The numbers that follow are not calculations or measurements: all are machine-learned estimates of what the specified method would give. Some random noise has been added.

The ML-estimated hybrid DFT (HSE06) binding energy for a single Ru adatom paired with O at a site normally held by Mo at nearest-neighbour distance in monolayer MoTe<sub>2</sub> (remark: all defects neutral) is about 2.50 eV.
Next is the C$_{Te}$–C$_{i}$ pair in zinc-blende cadmium(II) telluride, where ML-estimated hybrid DFT (HSE06) puts the binding energy for neutral defects (positive means attraction) at 4.6 eV.
With the ML-estimated r2SCAN+rVV10 functional, the relaxed film-substrate work of separation for the TiAl (101)/Al-terminated V<sub>2</sub>AlC (0001) interface after the addition of F at 0.43 monolayer coverage (remark: this method has passed no lab check, and failed one on pairs that react) works out to 1.1 J/m2.
Going by ML-estimated hybrid DFT (HSE06), the binding energy Eb (neutral pair from neutral constituents, energy cost of separating the pair) for H on Te's site next to interstitial Pd in ZnTe (F-43m) should be 2.2 eV.
The ML-estimated r2SCAN+rVV10 result for the work of separation (relaxed separated slabs minus the joined interface, per unit area, with the impurity on its preferred side) of Au (111) bonded to YVO<sub>4</sub> (100) with 1.2e15 P atoms per square centimetre in between (remark: this method failed a lab check: a work of adhesion's change between two substrates) is about 0.4 J/m2.
At the ML-estimated hybrid DFT (HSE06) level, the binding energy (positive if they attract) (between neutral defects) for F on Si's site next to Re on Si's site in diamond cubic Si (Fd-3m) is about 2.45 eV.
The segregation energy per dopant atom obtained with ML-estimated DFT (r2SCAN) for the BaGe<sub>6</sub>/Si (001) interface with Pt at an interstitial site (remark: an idealized interface) is about -3.2 eV.
[ML-estimated hybrid DFT (HSE06)] The pair binding energy for neutral pair from neutral constituents (> 0 is attractive) for a Cu–Al defect pair (Cu_Ga–Al_i) in zinc-blende GaSb is 1.6 eV.
